Approximate values from a learned model for possibly hypothetical materials (not first-principles results).

Ba₃Y₄Nb₂Cr₂O₂₀ [P1̄], Sc replacing Y, Δμ at the growth limit of lowest defect ΔH_f
functional: ML-r2SCAN with HSE06 band edges
remark: further charges may be stable
formation energy with the Fermi level at midgap: 0.31 eV